Estimated by a model fitted to DFT

formula & functional & W$_{sep}$ [J m⁻²] \\
\hline
film of R-3c MgCO$_{3}$(10-14) on C2/c CaGa$_{4}$O$_{7}$(20-1) & ML-r2SCAN+rVV10 & 0.7 \\
film of P6$_{3}$/mmc InSe(0001) on Fm-3m LiF(100) & ML-r2SCAN+rVV10 & 0.2 \\
P63/mmc Ti(0001) on Cmc21 WP2(021) & ML-r2SCAN+rVV10 & 4.4 \\
film of Pnma SrZrO$_{3}$(001) on Pnma LaYO$_{3}$(001) & ML-r2SCAN+rVV10 & 2.7 \\